# Output of a DFT surrogate for real and hypothetical materials

| compound | space group | theory | average electron effective mass [m_e] |
|---|---|---|---|
| ordered Sc3InTe0.75S5.25 | Fdd2 | ML-HSE06 with spin-orbit coupling where it matters, over all directions | 0.6 |
| Sr2MgSb3I3O6 | P2_1 | ML-r²SCAN+rVV10 | 0.9 |
| CsTe2NO7 | R-3c | ML-r²SCAN+rVV10 | 2.3 |
| SrZnO2 | Pna21 | ML-r2SCAN meta-GGA | 0.4 |
| Bi4GeTe8 | R3m | ML-HSE06 with spin-orbit coupling where it matters, over all directions | 0.25 |
| H32C26S3N2O5 | Pmc2_1 | ML-r²SCAN+rVV10 | 8 |
| AcCrO4Cl | C2/m | ML-r2SCAN meta-GGA | 4 |
| CuH22C15 | P-1 | ML-r²SCAN+rVV10 | 8 |
| ZnGe2MnO6 | P2_1/c | ML-r²SCAN+U | 0.3 |
| ordered Ca2Sn1.5Ge1.5Te5 | P-1 | ML-r²SCAN+rVV10 | 0.3 |
| InZn2AuSe4 | I-4 | ML-r2SCAN meta-GGA | 0.06 |
| GeFe(PO4)2 | P21/m | ML-r²SCAN+U | 0.6 |
| LiMoO3F | P2_1/m | ML-r2SCAN meta-GGA | 3 |
| CsTlGeOS2 | C2/m | ML-r²SCAN+rVV10 | 0.9 |
| CsRhH4 | C2/c | ML-r2SCAN meta-GGA | 0.9 |
| C34H32CuN6O6 | P-1 | ML-r²SCAN+rVV10 | 21 |